Approximate values: calculated results with some random noise added.

Estimated change in n-type Schottky barrier height for B for Si in plane 4 (site 3, with 4 Si as neighbours) at a contact of amorphous Ti0.50Si0.50 on Si, sample 6 (approximate HSE06 with spin–orbit coupling): about 0.8 eV.
For B for Si in plane 2 (site 1, with 3 Ge and 1 Si as neighbours) at a contact of amorphous Ti0.50(Si,Ge)0.50 on Si0.5Ge0.5, wide sample 9, approximate r2SCAN (VASP, relaxed) gives the change in n-type Schottky barrier height as 0.09 eV.
For the change in n-type Schottky barrier height of B_Si in the film at the a-Ti0.50Si0.50/Si interface (sample 1, site 5, neighbors: 5 Ti, 3 Si), approximate r2SCAN (VASP, relaxed) yields about -0.05 eV.
Approximate r2SCAN (VASP, unrelaxed, cells: 4) puts the change in n-type Schottky barrier height for P for Si in plane 2 (site 2, with 4 Si as neighbours) at a contact of amorphous Ni0.50Si0.50 on Si, sample 2 at -0.30 eV.
System: Al for Ge in the film (site 17, with 5 Ti, 1 Ge and 3 Si as neighbours) at a contact of amorphous Ti0.50(Si,Ge)0.50 on Si0.5Ge0.5, wide sample 3; functional: approximate HSE06 with spin–orbit coupling; change in n-type Schottky barrier height: about 0.06 eV.
For P substituting for Si in plane 2 (site 2, 4 Si neighbors) at the a-Ni0.50Si0.50/Si interface, sample 2, approximate r2SCAN (VASP, unrelaxed, k points: 4) gives the change in n-type Schottky barrier height as about -0.51 eV.
In approximate r2SCAN (VASP, relaxed, k points: 3), the change in n-type Schottky barrier height associated with C_Ge in the film at the a-Ti0.50(Si,Ge)0.50/Si0.5Ge0.5 interface (wide sample 6, site 24, coordinated by 7 Ti) is about -0.2 eV.
In the approximate r2SCAN (VASP, relaxed, k points: 3) description of interstitial Al in the amorphous film of an a-Ti0.50Si0.50/Si contact (site 1, 2 Ti and 6 Si neighbors, wide sample 3), the change in n-type Schottky barrier height is -0.06 eV.
Estimated change in n-type Schottky barrier height for C substituting for Si in the amorphous Ti0.50(Si,Ge)0.50 contact film on Si0.5Ge0.5 (site 7 with 7 Ti, 2 Ge and 1 Si neighbors, wide sample 3) (approximate r2SCAN (VASP, relaxed)): about -0.01 eV.
The change in n-type Schottky barrier height obtained with approximate r2SCAN (VASP, relaxed, cells: 2) for substitutional B on Si site 4 (3 Ti, 2 Ge and 2 Si neighbors) in the amorphous Ti0.50(Si,Ge)0.50 contact layer on Si0.5Ge0.5 (sample 4) is -0.04 eV.
Checked the approximate r2SCAN (VASP, relaxed, spin orbit: False) change in n-type Schottky barrier height for In for Si in plane 3 (site 1, with 1 Ge and 3 Si as neighbours) at a contact of amorphous Ni0.50(Si,Ge)0.50 on Si0.5Ge0.5, sample 3 and got about 0.24 eV.
Going by approximate r2SCAN (VASP, relaxed), the change in n-type Schottky barrier height for B_Ge at the a-Ti0.33(Si,Ge)0.67/Si0.5Ge0.5 contact (plane 4, site 3, 3 Ge + 1 Si neighbours, sample 2) should be 0.7 eV.
As for In substituting for Si in plane 3 (site 3, 4 Si neighbors) at the a-Ti0.50Si0.50/Si interface, sample 7, the change in n-type Schottky barrier height with approximate r2SCAN (VASP, relaxed) comes out at 0.40 eV.
Our approximate r2SCAN (VASP, relaxed) estimate of the change in n-type Schottky barrier height for Sn_Si at the a-Ti0.50(Si,Ge)0.50/Si0.5Ge0.5 contact (sample 15, plane 3, site 1, neighbours: 2 Ge, 2 Si) is 0.1 eV.
